README: all listed values are machine-learned estimates of what the stated method would give and should not be cited as calculations or measurements. Some random noise has been added.

With exchange and correlation described by ML-predicted HSE06, the neutral-state binding energy for one Si atom in place of a host F atom in the first coordination shell of a single vanadium atom replacing Ca in CaF2 (Fm-3m) is about 4.96 eV.
Checked the ML-predicted HSE06 pairing energy (isolated neutral defects minus neutral pair, positive if bound) for the nearest-neighbour pair of an extra C atom between lattice sites and one Co atom in an interstitial position in Si and got 1.2 eV.
When the interface between Li(110) and Nb-ended NbB2(0001) (aluminium diboride structure) containing 7.2 atoms of H per square nanometre (remark: this method has passed no lab check, and failed one on pairs that react) is treated with ML-predicted r2SCAN+rVV10, the relaxed separation work (lower of the values for leaving the impurity on the film or on the substrate) is about 2.0 J/m2.
At the ML-predicted HSE06 level, the neutral binding energy (referenced to the two isolated neutral defects, positive if pairing is favoured) for a single Fe interstitial with Ru on the Ti sublattice as its nearest neighbour in TiO2 (P42/mnm) is 2.9 eV.
For the segregation energy (energy change on moving the dopant from inside the semiconductor to its most stable interface site) for Sb at a site normally held by Si at the boundary between SiGe(110) and a film of Ru (remark: an idealized interface), the ML-predicted r2SCAN value is -1.06 eV.
What does ML-predicted HSE06 give for the defect-pair binding energy of a pair of adjacent defects in TiO2 (P42/mnm) comprising interstitial vanadium and the Se_O substitutional defect (remark: all defects neutral)? -0.4 eV.
The defect-defect binding energy that ML-predicted HSE06 assigns to the 1NN complex of Ti at an interstitial site with one F atom in an interstitial position in monoclinic HfO2 (remark: all defects neutral) is 4.5 eV.
Turning to an interstitial Pt atom placed at the Er5Si3 (Mn5Si3 type)-on-Si(001) interface (remark: an idealized interface), the ML-predicted r2SCAN segregation energy (energy change on moving the dopant from inside the semiconductor to its most stable interface site) amounts to -3.3 eV.
Question: For the defect in Ge (Fd-3m) made by adding an extra Cr atom between lattice sites to the N4V complex, what is the incremental binding energy (separate cluster and interstitial minus the combined complex, all neutral) in ML-predicted HSE06? Answer: 1.78 eV.
The interfacial work of separation (both surfaces relaxed, impurity retained by the one that binds it more strongly) for the TiAl(101)/HfO2(001) (tetragonal zirconia structure) interface with 5.2 atoms of Mn per square nanometre (remark: this method failed a lab check: a work of adhesion's change between two substrates), according to ML-predicted r2SCAN+rVV10, is about 1.8 J/m2.
For Sc at an interstitial site in the first coordination shell of the La-on-Zn substitution in ZnSe, the binding energy (neutral pair relative to its separate neutral parts, positive if bound) expected from ML-predicted HSE06 is 0.3 eV.
In the ML-predicted HSE06 description of an interstitial N atom held at the vacancy-centred Ga3V cluster in Ge (remark: all defects neutral), the interstitial trapping energy is 4.57 eV.
